About these data: all values are estimated by a machine-learned model of the named method and are neither calculated nor measured. Some random noise has been added.

The table lists the ML-estimated HSE E_bind (energy released on pairing) for neutral defects for a Co–Hf defect pair (Coᵢ–Hf_{Ge}) in diamond-cubic Ge (Fd3̄m, #227) as about 1.3 eV.
[ML-estimated HSE] The sequential binding energy (energy with which the preformed neutral cluster holds one further neutral interstitial) for hydrogen at an interstitial site trapped by a monovacancy with four In substituted in its first shell in diamond-cubic Ge (Fd-3m) is 1.37 eV.
The value we adopt for the ML-estimated HSE incremental interstitial binding energy of an extra copper atom between lattice sites held at a monovacancy with one N substituted in its first shell in diamond cubic Si (Fd-3m) (remark: all defects neutral) is about 3.4 eV.
Modelling a complex of one vacancy and three N and one In on adjoining lattice sites in diamond cubic Si (remark: all defects neutral) with ML-estimated HSE, one finds that the total cluster binding energy is 8.70 eV.
The binding energy for neutral defects (positive if bound) that ML-estimated HSE assigns to a defect pair of a substitutional boron atom and a substitutional palladium atom in diamond cubic silicon is 0.26 eV.
